Estimated by a model fitted to DFT

Compound, Functional, Work of separation (WoS) [J/m2]
potassium aurate (001) [Pmmm]/ScPtSb (110) [F-43m] junction, surrogate r²SCAN+rVV10, 0.3